Rough figures, taken from calculations and perturbed at random

Formula & Symmetry & Case & Functional & Remark & Result \\
\hline
anatase (TiO$_{2}$) & - & O monovacancy complexed with a Ti monovacancy & approximate HSE06 & the host may rearrange around v_O–v_Ti(+2); a lower state of v_O–v_Ti(+2) may be missing; the host may rearrange around v_Ti(0) & binding energy (positive if they attract) (v_O(+2) + v_Ti(0) → v_O–v_Ti(+2)) -0.12 eV \\
GaP & - & Ga-site Mg complexed with Ga-site Mg & approximate HSE06 & - & binding energy (positive if they attract) (Mg_Ga(-1) + Mg_Ga(-1) → Mg_Ga–Mg_Ga(-2)) -0.46 eV \\
2H-WSe$_{2}$ & P6$_{3}$/mmc & Se-site N complexed with the H interstitial & approximate HSE06 & - & binding energy (positive if they attract) (between neutral defects) 3.3 eV \\
bixbyite In$_{2}$O$_{3}$ & - & In-site Si complexed with an O self-interstitial & approximate HSE06 & - & binding energy (positive if they attract) (Fermi level at mid-gap) 0.84 eV \\
rutile GeO2 & P42/mnm & N on O's site next to Si on Ge's site & approximate HSE06 & - & binding energy (positive if they attract) (N_O(-1) + Si_Ge(0) → N_O–Si_Ge(-1)) -0.55 eV \\
α-Al$_{2}$O$_{3}$ & R$\bar{3}$c & O-site C complexed with Al-site Y & approximate HSE06 & C_O–Y_Al(-2) has rearranged away from the named sites & transition level above valence band (-1/-2) 4.69 eV \\
α-quartz SiO$_{2}$ & - & Si-site Ge complexed with Si-site Hf & approximate HSE06 & - & binding energy (positive if they attract) (between neutral defects) 0.29 eV \\
ordered Hf$_{0.5}$Zr$_{0.5}$O$_{2}$ & Pc & Hf-site Sr complexed with Hf-site Ta, ordered arrangement of the alloy atoms & approximate HSE06 & some electrons of Sr_Hf–Ta_Hf(-5) may be the host's own; Sr_Hf–Ta_Hf(-5) may not be converged; Sr_Hf–Ta_Hf(-6) can rearrange into a lower defect; some electrons of Sr_Hf–Ta_Hf(-6) may be the host's own; Sr_Hf–Ta_Hf(-6) may not be converged & transition level below conduction band (-5/-6) 0.4 eV \\
Ga2O3 & C2/m & Br migration by the interstitial mechanism, β-phase, charge -1 & approximate r2SCAN & In r2SCAN a form with the displaced host atom further from the guest, or the host further rearranged, lies up to 0.2 eV below the lowest compact form & migration barrier (along [0 1 0]) 0.62 eV \\
GaN & - & Ga-site Ca complexed with Ga-site Ca & approximate HSE06 & the host may rearrange around Ca_Ga–Ca_Ga(+1) & binding energy (positive if they attract) (Ca_Ga(0) + Ca_Ga(+1) → Ca_Ga–Ca_Ga(+1)) 1.16 eV \\
MgO & - & Mg-site Al complexed with O-site N & approximate HSE06 & - & binding energy (positive if they attract) (Fermi level at mid-gap) 1.16 eV \\
GaAs & - & Ga-site B complexed with As-site S & approximate HSE06 & - & binding energy (positive if they attract) (B_Ga(0) + S_As(+1) → B_Ga–S_As(+1)) -0.39 eV \\
cubic Y2O3 & Ia-3 & N on O's site next to a vacancy of O & approximate HSE06 & - & binding energy (positive if they attract) (N_O(-1) + v_O(+1) → N_O–v_O(0)) 0.2 eV \\
C & Fd-3m & interstitial H next to interstitial H & approximate HSE06 & - & binding energy (positive if they attract) (H_i(0) + H_i(0) → H_i–H_i(0)) 2.81 eV \\
zinc-blende BN & - & interstitial Zr diffusion, q=+2 & approximate HSE06 & - & migration barrier (in all three dimensions) 3.5 eV \\
monoclinic HfO$_{2}$ & P2$_{1}$/c & Hf-site Mg complexed with the Cu interstitial & approximate HSE06 & - & transition level above valence band (-1/-3) 5.13 eV \\
Si & - & Ga substitutional complexed with the C interstitial & approximate HSE06 & - & binding energy (positive if they attract) (between neutral defects) 1.79 eV \\
hexagonal La$_{2}$O$_{3}$ & P$\bar{3}$m1 & H interstitial & approximate HSE06 & - & transition level above valence band (+1/-1) 3.71 eV \\
Ge & - & Si substitutional complexed with a Si substitutional & approximate HSE06 & - & binding energy (positive if they attract) (between neutral defects) -0.34 eV \\
orthorhombic Si$_{2}$N$_{2}$O & - & interstitial In diffusion, q=+1 & approximate r2SCAN & - & migration barrier (along [0 0 1]) 0.68 eV \\
molybdenite (MoS$_{2}$) & P6$_{3}$/mmc & Mo-site Ti complexed with a Mo monovacancy & approximate HSE06 & - & transition level above valence band (-1/-2) 0.4 eV \\
wurtzite AlN & P63mc & Li on Al's site next to interstitial H & approximate HSE06 & - & binding energy (positive if they attract) (Fermi level at mid-gap) 2.82 eV \\
wurtzite ZnO & P63mc & Ag on Zn's site next to interstitial Zn & approximate HSE06 & - & binding energy (positive if they attract) (Fermi level at the valence band's top) 0.61 eV \\
4H-SiC & P63mc & F on C's site next to a vacancy of Si & approximate HSE06 & v_Si can rearrange into a lower defect & binding energy (positive if they attract) (Fermi level at the valence band's top) 3.03 eV \\
InP & - & In-site Mg complexed with In-site Si & approximate HSE06 & - & binding energy (positive if they attract) (Mg_In(-1) + Si_In(+1) → Mg_In–Si_In(0)) 0.24 eV \\
beta-Si$_{3}$N$_{4}$ & - & Si-site Ge complexed with the H interstitial & approximate HSE06 & - & transition level above valence band (+1/-1) 3.12 eV \\
ZrSiO$_{4}$ & I4$_{1}$/amd & O-site N complexed with an O monovacancy & approximate HSE06 & - & binding energy (positive if they attract) (N_O(-1) + v_O(-2) → N_O–v_O(-3)) -0.69 eV \\
baddeleyite (ZrO$_{2}$) & - & Zr-site Ge complexed with a Zr monovacancy & approximate HSE06 & the host may rearrange around Ge_Zr–v_Zr(0); the host may rearrange around v_Zr(0); v_Zr can rearrange into a lower defect & binding energy (positive if they attract) (Ge_Zr(0) + v_Zr(0) → Ge_Zr–v_Zr(0)) 0.69 eV \\
ZnGaInO$_{4}$ & P2/m & Ga antisite on the Zn site complexed with an O monovacancy, ordered arrangement of the alloy atoms & approximate HSE06 & - & transition level below conduction band (+3/+1) 0.14 eV \\
TiN & - & F–vacancy pair moving on the N sublattice & approximate r2SCAN & - & migration barrier (in all three dimensions) 2.61 eV \\
cuprite Cu$_{2}$O & - & interstitial Fe diffusion, q=+1, unpaired electrons: 3 & approximate HSE06 & The search reached its limit of time before it had tried every likely hop, so a lower path is likelier than usual; The lowest form's or the saddle's largest moves, in the smaller cell and then in HSE06, add up to over 0.8 Å, so HSE06's value is less sure & migration barrier (in all three dimensions) 1.1 eV \\